Machine-learning estimates, not calculations

| Formula | Case | Functional | Binding energy of the complex for In_Hf (q = -1) + P_O (q = +3) → (In_Hf-P_O) (q = +2) (energy cost of separating the pair) [eV] |
|---|---|---|---|
| monoclinic HfO2 | In_Hf-P_O | ML-HSE06 hybrid DFT | 1.46 |